Machine-learning estimates, not calculations

{"formula": "film of ScTe(10-10) on TiSi₂(001) (Fddd)", "xc": "ML-predicted r2SCAN+rVV10", "W_sep [J m-2]": 1.1}
{"formula": "film of V₃B₄(110) on PtIn₂(111)", "xc": "ML-predicted r2SCAN+rVV10", "W_sep [J m-2]": 2.11}
{"formula": "Pm-3m Fe4N(100) on Ibam Ti6Ge5(010)", "xc": "ML-predicted r2SCAN+rVV10", "W_sep [J m-2]": 4.3}
{"formula": "film of TiW(110) [bcc (110)] on ThN(111)", "xc": "ML-predicted r2SCAN+rVV10", "W_sep [J m-2]": 3.42}
{"formula": "film of LaCu₂(10-11) on SiO₂(100) (I-42d)", "xc": "ML-predicted r2SCAN+rVV10", "remark": "this method failed a lab check: work of separation", "W_sep [J m-2]": 2.43}
{"formula": "film of YMg(100) on YRh₂(111)", "xc": "ML-predicted r2SCAN+rVV10", "W_sep [J m-2]": 3.12}
{"formula": "film of Ti₃AlC₂(0001) on Ti₂GaN(0001)", "xc": "ML-predicted r2SCAN+rVV10", "W_sep [J m-2]": 4.93}
{"formula": "Pm-3m LaPb3(110) on R-3m RbDyS2(10-14)", "xc": "ML-predicted r2SCAN+rVV10", "remark": "this method failed a lab check: work of separation", "W_sep [J m-2]": 0.88}
{"formula": "film of ScNi₂(111) on CuGaS₂(101)", "xc": "ML-predicted r2SCAN+rVV10", "remark": "this method failed a lab check: work of separation", "W_sep [J m-2]": 2.51}
{"formula": "film of HfB₂(11-20) on ZnGa₂S₄(100)", "xc": "ML-predicted r2SCAN+rVV10", "remark": "this method failed a lab check: work of separation", "W_sep [J m-2]": 1.54}
{"formula": "P63/mmc PtSn(10-10) on F-43m AlAs(110)", "xc": "ML-predicted r2SCAN+rVV10", "remark": "this method failed a lab check: work of separation", "W_sep [J m-2]": 1.64}
{"formula": "TiAl(101) on GaPO4(01−12) (berlinite structure)", "xc": "ML-predicted r2SCAN+rVV10", "remark": "this method failed a lab check: a work of adhesion's change between two substrates", "W_sep [J m-2]": 1.95}
{"formula": "film of Ge(110) on Ba₃P₄(010)", "xc": "ML-predicted r2SCAN+rVV10", "W_sep [J m-2]": 1.14}
{"formula": "film of Cu(110) on CuAlS₂(110)", "xc": "ML-predicted r2SCAN+rVV10", "remark": "this method failed a lab check: work of separation", "W_sep [J m-2]": 1.59}
{"formula": "TiAl(101) on GeO2(0001) (quartz structure)", "xc": "ML-predicted r2SCAN+rVV10", "remark": "this method failed a lab check: a work of adhesion's change between two substrates", "W_sep [J m-2]": 1.34}
{"formula": "film of Al(100) on orthorhombic CaSnO₃(010)", "xc": "ML-predicted r2SCAN+rVV10", "remark": "this method failed a lab check: work of separation", "W_sep [J m-2]": 2.51}
{"formula": "film of Y₂C₃(100) on NdHg(100)", "xc": "ML-predicted r2SCAN+rVV10", "W_sep [J m-2]": 2.47}
{"formula": "film of NiSi₂(110) on rhombohedral LaAlO₃(11-20)", "xc": "ML-predicted r2SCAN+rVV10", "remark": "this method failed a lab check: work of separation", "W_sep [J m-2]": 1.47}
{"formula": "Ca(111) coating on NiSi₂(110)", "xc": "ML-predicted r2SCAN+rVV10", "remark": "this method has passed no lab check, and failed one on pairs that react", "W_sep [J m-2]": 2.28}
{"formula": "film of AgCuS(110) on Sm₂O₂Se(01-11)", "xc": "ML-predicted r2SCAN+rVV10", "W_sep [J m-2]": 0.6}
{"formula": "film of CdTe(110) on NaInS₂(10-14)", "xc": "ML-predicted r2SCAN+rVV10", "W_sep [J m-2]": 0.27}
{"formula": "Fm-3m Co(100) on P4/nmm LaOF(101)", "xc": "ML-predicted r2SCAN+rVV10", "remark": "this method failed a lab check: work of separation", "W_sep [J m-2]": 1}
{"formula": "film of Hf₅Al₃N(10-10) on Ru(10-10)", "xc": "ML-predicted r2SCAN+rVV10", "W_sep [J m-2]": 5.06}
{"formula": "film of AcH₂(111) on Ni₂In₃(0001)", "xc": "ML-predicted r2SCAN+rVV10", "W_sep [J m-2]": 2.14}